Properties predicted by machine learning for materials that may not exist (not first-principles results).

Crystal  Symmetry  Method  Result
Mn2Rh2H  Cmce, no. 64  ML-DFT-r2SCAN  C44 79.4 GPa
SrEuAl3O7  Cmm2  ML-r²SCANh  atomic volume 13.2 Å³/atom
La2Zn2GeO7  P-421m, no. 113  ML-DFT-r2SCAN  pressure derivative of the band gap 20 meV/GPa
orthorhombic Ta3N5(110) on top of palmierite-type Ba3P2O8(0001)  -  ML-r²SCAN+rVV10  interface dipole potential 3.14 eV